BaGa2O6Pb [R-3, No. 148]
functional: ML-r²SCAN
hole mass: 3.5 m_e

amorphous Si44Te13Se22S21
functional: ML-r²SCAN+rVV10
remark: a learned potential made the glass
formation energy: -0.28 eV/atom

As5Bi7GaNa7 [P212121, No. 19]
functional: ML-r²SCAN and r²SCAN+rVV10
static dielectric constant: 20.7

As6InS29Ta [P63mc, No. 186]
functional: ML-HSE06
predicted band gap: 2.30 eV

FeO8Si2Sr3 [P-3m1, No. 164]
functional: ML-r²SCAN+U
electron effective mass: 10.8 electron masses

chalcopyrite In0.5Ga0.5As, neutral As monovacancy, under arsenic-rich conditions
functional: ML-r²SCAN+rVV10
formation energy: 2.91 eV

In0.1875Al0.8125As0.875Sb0.125/ZnSe0.375S0.625 heterostructure (substrate: GaAs(110))
functional: ML-HSE06 with spin–orbit coupling
remark: this method failed a lab check
electron barrier from the first layer into the second: -0.09 eV

AlSb0.6875As0.3125/In0.125Al0.4375Ga0.4375As heterostructure (substrate: In0.5625Al0.4375As(001))
functional: ML-HSE06 with spin–orbit coupling
remark: this method failed a lab check
hole barrier from the first layer into the second: 0.26 eV